Machine-learning estimates, not calculations

Formula & Method & Remark & Work of separation [J/m²] \\
\hline
HfGe2(010)/SrMg(100) stack & surrogate r²SCAN+rVV10 & - & 2.02 \\
Im-3m Mo(111) on Pm-3m ScPd3(110) & surrogate r²SCAN+rVV10 & - & 4.34 \\
Co2FeGa(100)/tetragonal GeO2(100) stack & surrogate r²SCAN+rVV10 & this method failed a lab check: work of separation & 1.52 \\
SrTl(110)/Ti3Se4(10-10) stack & surrogate r²SCAN+rVV10 & - & 1.1 \\
P-6m2 MoP(10-10) on I4/mcm Hf2Ge(101) & surrogate r²SCAN+rVV10 & - & 3.14 \\
ScS(100)/Na3AgO2(001) stack & surrogate r²SCAN+rVV10 & this method failed a lab check: work of separation & 1.05 \\
FeAl3Si2(100)/BaAgSb(10-12) stack & surrogate r²SCAN+rVV10 & this method failed a lab check: work of separation & 1.39 \\
MoP(10-11)/TaN(10-10) (P-6m2) stack & surrogate r²SCAN+rVV10 & - & 2.5 \\